Neural-network predictions for possibly hypothetical materials (not calculations):

Formula, Space group, Method, G-modulus [GPa]
GaPO4·H2O, C2/c, ML-r2SCAN+rVV10, 52